Surrogate-model predictions

| crystal | space group | case | functional | result |
|---|---|---|---|---|
| m-HfO2 | - | substitutional As on the Hf site immediately neighbouring substitutional P on the Hf site | surrogate HSE06 | complex binding energy for total charge -6 -0.5 eV |
| alpha-Al2O3 | - | C_Al-Cu_i complex | ML-predicted HSE06 | fixed-charge binding energy for C_Al(+1) + Cu_i(+3) → C_Al–Cu_i(+4) 0.3 eV |
| wurtzite GaN | - | Si_Ga-Cu_i complex | ML-estimated HSE06 | neutral binding energy 0.93 eV |
| 4H-SiC | P63mc | complex of a Cl_C substitution and a Sc_Si substitution | ML-predicted HSE06 | E_B (neutral) 3.44 eV |